ML estimates for materials that may not exist:

ML-r2SCAN+rVV10 run on Ba2 Ge1 La1 Ti5 (space group No. 36) finished: atomisation energy per atom = 4.25 eV/atom
ML-PBEsol run on MnB2C2 (space group Cmce) finished: Young's modulus of elasticity = 342 GPa
ML-r2SCAN+U run on V2OF5 (space group P1) finished: θ_D (from mean phonon frequency) = 626 K
ML-r2SCAN+SOC run on Cl1 Ga3 Sn2 (space group No. 8) finished: electronic band gap at the r2SCAN+SOC level = 0.26 eV